ML estimates:

| Compound | Symmetry | Theory | High-frequency dielectric constant |
|---|---|---|---|
| SnSrCaO4 | Cmcm | ML-HSE06 hybrid DFT | 3.47 |
| BaCaO2 | R-3m | ML-r²SCANh | 3.63 |